| formula | symmetry | functional | bare plasma frequency ω_pl [eV] |
|---|---|---|---|
| ZnRu2Zr3 | P4/mmm | ML-r2SCAN | 2.99 |
| Zr3HfSi2C2 | P3m1 | ML-r2SCAN | 4.44 |